Estimates, from a fitted model

compound | ML-estimated formation enthalpy [eV per atom]
KH2BrO (Cmcm): -1.4
Co5 Hf3 O21 P4: -2.6
Dy4 Pd1 Se15 Ti4: -1.5
Ge3 O8 Ti1: -2.3
Fe1 Li2: 0.08
Cl1 Eu3 O4: -3.3
Eu0.92Ba0.08O: -3.1
Cs2 Se1: -1.3